ML estimates for real and hypothetical materials

Calculations on a neutral K vacancy in KPtIn3 (space group P-31c) (K-rich) with ML-r2SCAN+rVV10 yield a formation energy of 1.47 eV.